* CaSe2O5(100) (space group Pbcn, no. 60), from the bulk band edges: ML-DFT-HSE06 IP 7.5 eV
* In2SeS (space group P-6m2), (21-30) surface, from the bulk band edges: ML-r2SCAN+rVV10 IP 5.3 eV
* Li6PmS5(01-12) (space group R32, no. 155), from the bulk band edges: ML-DFT-HSE06 (remark: 4f levels left out) IP 5.6 eV
* Ca2ZrO4(010) (space group Pbam, no. 55), from the bulk band edges: ML-DFT-r2SCAN IP 5.1 eV
* Cs2SnP2(010) (space group Ibam, no. 72), from the bulk band edges: ML-DFT-HSE06 IP 2.8 eV
* FeTiO3(010) (space group Cmcm, no. 63), from the bulk band edges: ML-DFT-HSE06 IP 6.3 eV
* NaBi2F12(101) (space group P41, no. 76), from the bulk band edges: ML-r2SCAN+rVV10 IP 10.2 eV
* AlSb(SO4)2(10-1) (space group P21/m, no. 11), from the bulk band edges: ML-DFT-HSE06 IP 8.2 eV